Surrogate-model predictions

crystal  symmetry  system  method  result
alpha-Al2O3  R-3c  P on O's site next to Se on O's site  estimated HSE  E_bind for P_{O}³⁺ + Se_{O}¹⁺ → (P_{O}–Se_{O})⁴⁺ (energy released on pairing) 0.9 eV
rutile titanium(IV) oxide  P4₂/mnm  selenium-on-oxygen substitution paired with a gallium-on-titanium substitution  ML-HSE  E_bind for Ga_{Ti}¹⁺ + Se_{O}⁴⁺ → (Ga_{Ti}–Se_{O})⁵⁺ (energy released on pairing) 1.13 eV